Approximate values from a learned model for possibly hypothetical materials (not calculations):

[ML-r2SCAN+rVV10] Rh(111)/ML BiOI: unrelaxed work of separation = 0.82 J/m²
[ML-r2SCAN+rVV10] NiAl(110)/ML GaTe: unrelaxed work of separation = 0.54 J/m²
[ML-r2SCAN+rVV10] Hf(10-10)/ML PtSe2: unrelaxed work of separation = 4.55 J/m²
[ML-r2SCAN+rVV10] RhTe2/ML BiOBr: unrelaxed work of separation = 0.23 J/m²
[ML-r2SCAN+rVV10] Fe(110)/ML MoSSe (S side down): unrelaxed work of separation = 1.65 J/m²
[ML-r2SCAN+rVV10] Nb2CS2/ML PdS2: unrelaxed work of separation = 0.30 J/m²
[ML-r2SCAN+rVV10] monolayer MoSSe (Se side down) on Mg(10-10): unrelaxed work of separation = 0.53 J/m²
[ML-r2SCAN+rVV10] monolayer ZrNCl on PtTe: unrelaxed work of separation = 0.23 J/m²
[ML-r2SCAN+rVV10] Td-WTe2/ML WSi2N4: unrelaxed work of separation = 0.27 J/m²
[ML-r2SCAN+rVV10] VTe2/ML GeS: unrelaxed work of separation = 0.32 J/m²
[ML-r2SCAN+rVV10] RuO2(110)/ML ZrSe2: unrelaxed work of separation = 0.33 J/m²
[ML-r2SCAN+rVV10] NiSi2(111)/ML SnSe2: unrelaxed work of separation = 0.91 J/m²
[ML-r2SCAN+rVV10] monolayer ZrS2 on Ir(100): unrelaxed work of separation = 2.34 J/m²
[ML-r2SCAN+rVV10] Pb(100)/ML Bi2Se3: unrelaxed work of separation = 0.41 J/m²
[ML-r2SCAN+rVV10] Td-WTe2/ML SnSe2: unrelaxed work of separation = 0.25 J/m²
[ML-r2SCAN+rVV10] monolayer SnSe on Pd(100): unrelaxed work of separation = 2.52 J/m²
[ML-r2SCAN+rVV10] Hf(0001)/ML phosphorene: unrelaxed work of separation = 5.05 J/m²
[ML-r2SCAN+rVV10] Au(111)/ML PbI2: unrelaxed work of separation = 0.40 J/m²
[ML-r2SCAN+rVV10] Au(111)/ML antimonene: unrelaxed work of separation = 0.95 J/m²
[ML-r2SCAN+rVV10] Rh(111)/ML WSSe (S side down): unrelaxed work of separation = 1.43 J/m²
[ML-r2SCAN+rVV10] IrTe2/ML Sb2Te3: unrelaxed work of separation = 0.34 J/m²
[ML-r2SCAN+rVV10] monolayer antimonene on AuIn2(111): unrelaxed work of separation = 0.55 J/m²
[ML-r2SCAN+rVV10] monolayer phosphorene on RuO2(110): unrelaxed work of separation = 2.14 J/m²
[ML-r2SCAN+rVV10] monolayer BiOCl on ZrC(100): unrelaxed work of separation = 0.39 J/m²
[ML-r2SCAN+rVV10] Ir(111)/ML PdSe2: unrelaxed work of separation = 2.70 J/m²
[ML-r2SCAN+rVV10] monolayer GaSe on NbC(100): unrelaxed work of separation = 0.57 J/m²
[ML-r2SCAN+rVV10] Fe(110)/ML InSe: unrelaxed work of separation = 2.31 J/m²
[ML-r2SCAN+rVV10] Ta(110)/ML Bi2Te3: unrelaxed work of separation = 3.82 J/m²
[ML-r2SCAN+rVV10] Au(110)/ML arsenene: unrelaxed work of separation = 1.00 J/m²
[ML-r2SCAN+rVV10] AuAl2(111)/ML phosphorene: unrelaxed work of separation = 1.03 J/m²
[ML-r2SCAN+rVV10] monolayer Bi2Te3 on Co(0001): unrelaxed work of separation = 1.39 J/m²
[ML-r2SCAN+rVV10] monolayer GaTe on VN(100): unrelaxed work of separation = 0.40 J/m²